Machine-learning estimates, not calculations

Nb3B4(001) on RbAlF4(100)
functional: estimated r2SCAN+rVV10
remark: this method failed a lab check: work of separation
interfacial work of separation: 0.65 J m-2